Estimated by a model fitted to DFT

Formula  Method  Remark  Work of separation W$_{sep}$ [J/m2]
I4/mmm MoSi2(101) on Pm-3m VIr3(111)  ML-r2SCAN+rVV10  -  4.55
Au(111) on SrO(110) (rock salt structure)  ML-r2SCAN+rVV10  this method failed a lab check: a work of adhesion's change between two substrates  1.1
Rh(001) bonded to thortveitite-type Y$_2$Si$_2$O$_7$(110)  ML-r2SCAN+rVV10  this method failed a lab check: a work of adhesion's change between two substrates  1.34
Pm-3m ScRh3(100) on P-421c Pd4Se(001)  ML-r2SCAN+rVV10  -  4.02